{"formula": "MnZn3S4", "sg": "I-42m", "xc": "ML-r2SCAN+rVV10", "remark": "without LO-TO splitting", "highest zone-center phonon frequency [cm⁻¹]": 327}
{"formula": "PbNaB5O9", "sg": "P2_1/c", "case": "Mg atom occupying a Na lattice site (MgNa)", "xc": "ML-HSE06", "remark": "further charges may be stable", "transition level above valence band (+1/0) [eV]": 4.60}
{"formula": "ThZn2Si8O20", "sg": "I422", "xc": "ML-r²SCAN", "remark": "without LO-TO splitting", "highest zone-center phonon frequency [cm⁻¹]": 1238}
{"formula": "cubic LuS(100)/orthorhombic GeS(100)", "xc": "ML-r2SCAN+rVV10 with HSE06 band edges", "remark": "this method failed a lab check", "electron barrier [eV]": 0.27}
{"formula": "NbFeSe5(100)", "sg": "P2_1/m", "xc": "an ML model of the study of adsorption in HSE06+D4 (starting from r2SCAN+rVV10's structures)", "adsorption energy of CO by HSE06+D4 [eV]": -0.21}
{"formula": "InAs0.9375P0.0625/GaSb heterojunction, (001) orientation, at the in-plane lattice constant of InP", "xc": "ML-HSE06 + SOC", "remark": "this method failed a lab check", "electron barrier from the first layer into the second [eV]": 1.01}
{"formula": "NbAlSr4O8", "sg": "P2_1/c", "xc": "ML-r2SCAN+U and HSE06", "electronic permittivity": 3.56}
{"formula": "a-As60Te40", "xc": "ML-r2SCAN+D3", "remark": "a learned potential made the glass", "estimated gap without tail states [eV]": 1.06}
{"formula": "Ir(001) on GaN(11−20)", "xc": "ML-r2SCAN+rVV10", "remark": "this method failed a lab check", "work of separation [J/m²]": 2.86}
{"formula": "two-layer TaCoTe2", "xc": "ML-r2SCAN+rVV10", "remark": "this method failed a lab check", "work of separation [J/m²]": 0.372}
{"formula": "As9Ge22Sb5Ti64 amorphous alloy", "xc": "ML-r2SCAN+rVV10", "remark": "a learned potential made the glass", "density [g/cm³]": 5.34}
{"formula": "La2MgZnTe5", "sg": "Cmc21", "case": "Ga on Zn's site", "xc": "ML-r2SCAN+rVV10 with HSE06 band edges", "remark": "further charges may be stable", "transition level above valence band (0/-1) [eV]": 1.19}
{"formula": "Eu3Ru6O11F3", "sg": "P4/nmm", "xc": "ML-r²SCAN", "estimated band gap [eV]": 0.00}
{"formula": "film of tetragonal CdSnAs2(100) on tetragonal HfO2(100)", "xc": "ML-r2SCAN+rVV10", "remark": "this method failed a lab check", "work of separation [J/m²]": 0.72}
{"formula": "AgSrP", "sg": "P6_3/mmc", "case": "at 300 K", "xc": "ML-r2SCAN+rVV10", "isotopically pure lattice thermal conductivity [W/(m K)]": 4.1}
{"formula": "BeAg11Mg4", "sg": "Cmcm", "xc": "ML-r²SCAN", "bulk modulus [GPa]": 87}
{"formula": "Ni2BaP2", "sg": "I4/mmm", "xc": "ML-r²SCAN", "resistivity at 300 K [μΩ cm]": 33.4}
{"formula": "Ti3Pt5 in contact with InAlP2(110)", "xc": "ML-r²SCAN", "interface energy [J/m²]": 0.74}
{"formula": "amorphous ZrO2/Zr3Sb interface", "xc": "ML-r²SCAN", "remark": "a learned potential made the glass", "unrelaxed work of separation [J/m²]": 2.93}
{"formula": "Ag4HgN2", "sg": "R-3m", "xc": "ML-r²SCAN", "formation energy [eV per atom]": 0.26}
{"formula": "Hg4CdMgTe4Se2", "sg": "P2_1", "xc": "ML-r2SCAN+rVV10, quasi-harmonic to first order", "mean linear thermal expansion at 300 K by r2SCAN [10⁻⁶/K]": 4.7}
{"formula": "Pnma CaTiO3(100) on R-3m KNdTe2(10-14)", "xc": "ML-r2SCAN+rVV10 with HSE06 band edges", "remark": "4f levels left out", "valence offset (film less substrate) [eV]": -3.21}
{"formula": "Au4Co5Pd3", "sg": "R-3", "xc": "ML-r²SCAN", "estimated band gap [eV]": 0.00}
{"formula": "InLi5O4", "sg": "Pmmn", "case": "Ca atom occupying a Li lattice site (CaLi), in the growth that favours it most", "xc": "ML-r2SCAN with HSE06 band edges", "remark": "further charges may be stable", "formation energy with Fermi level in mid gap [eV]": 0.36}
{"formula": "amorphous SiO2/BaSi3 interface", "xc": "ML-r²SCAN", "remark": "a learned potential made the glass; this method failed a lab check", "effective work function [eV]": 3.01}
{"formula": "CsSiTe2Pd2", "sg": "C2/m", "xc": "ML-HSE06", "estimated band gap [eV]": 0.68}
{"formula": "Sr3YSc2BiO9", "sg": "P21", "xc": "ML-r²SCAN", "formation energy [eV per atom]": -3.18}
{"formula": "In4Gd2Rb4O11", "sg": "R3m", "xc": "ML-r²SCAN", "electronic permittivity by r2SCAN": 3.81}
{"formula": "Pt95Sc5 amorphous alloy (ρ = 3.483 g/cm³)", "xc": "ML-r2SCAN+rVV10", "remark": "a learned potential made the glass", "Young's modulus [GPa]": 280}
{"formula": "YCeO2Br2", "sg": "P4mm", "xc": "ML-r2SCAN+rVV10", "bulk modulus [GPa]": 54}
{"formula": "monolayer arsenene on CoSi2(110)", "xc": "ML-r2SCAN+rVV10 with HSE06 band edges", "remark": "this method failed a lab check", "electron barrier [eV]": 0.74}
{"formula": "Ga5Ir2", "sg": "C2/c", "case": "(311) surface", "xc": "ML-r²SCAN", "work function [eV]": 4.45}